Estimated by a model fitted to DFT

When the LiC(011)/ZnAl$_2$S$_4$(100) interface is calculated with estimated r²SCAN+rVV10, the ideal work of separation (W$_{sep}$) is 0.42 J/m2.